Machine-learning estimates for known or invented materials (not calculations):

Task: estimate the ML-r²SCAN+U result for tetragonal Y$_{2}$W$_{2}$O$_{7}$ (I4$_{1}$/a, tetragonal).
Answer: average linear thermal expansivity at T = 300 K 8.4 ppm/°C

Q: What does ML-r²SCAN, quasi-harmonic to first order give for triclinic La$_{3}$Er$_{3}$Al$_{3}$O$_{16}$ (P-1, triclinic)?
A: The mean linear thermal expansion coefficient at 300 K from r2SCAN is 8.1 ppm/°C.

Q: What does ML-r²SCAN give for tetragonal MgNbNi$_{4}$ (P4$_{2}$/mmc, tetragonal)?
A: The average linear thermal expansivity at T = 300 K is 10.6 ppm/°C.

Q: What does ML-r²SCAN, quasi-harmonic to first order give for orthorhombic LaTaO$_{4}$ (I222, orthorhombic)?
A: The mean linear thermal expansion coefficient at 300 K from r2SCAN is 9.0 ppm/°C.

Q: What does ML-r²SCAN give for La6In5Bi (Immm)?
A: The average linear thermal expansivity at T = 300 K is 14.1 ppm/°C.

Q: What does ML-r²SCAN, quasi-harmonic to first order give for ZnBe2N2 (P-3m1)?
A: The mean linear thermal expansion coefficient at 300 K from r2SCAN is 11.1 ppm/°C.

Task: estimate the ML-r²SCAN, quasi-harmonic to first order result for orthorhombic CeFeAl$_{2}$ (Cmcm, orthorhombic).
Answer: mean linear thermal expansion coefficient at 300 K from r2SCAN 11.5 ppm/°C

Q: What does ML-r²SCAN give for tetragonal MnGe$_{2}$ (I4/mmm, tetragonal)?
A: The average linear thermal expansivity at T = 300 K is 21.2 ppm/°C.

Task: estimate the ML-r²SCAN result for orthorhombic K$_{5}$Cu$_{3}$NiW$_{2}$O$_{10}$ (Pnnm, orthorhombic).
Answer: average linear thermal expansivity at T = 300 K 15.3 ppm/°C

Task: estimate the ML-r²SCAN, quasi-harmonic to first order result for rhombohedral Ti$_{4}$TaCo$_{5}$ (R-3m, rhombohedral).
Answer: mean linear thermal expansion coefficient at 300 K from r2SCAN 7.3 ppm/°C

Q: What does ML-r²SCAN give for tetragonal Mg$_{4}$SnO$_{5}$ (I4/m, tetragonal)?
A: The average linear thermal expansivity at T = 300 K is 14.1 ppm/°C.

Task: estimate the ML-r²SCAN result for ZrIrSi (Pnma).
Answer: average linear thermal expansivity at T = 300 K 7.2 ppm/°C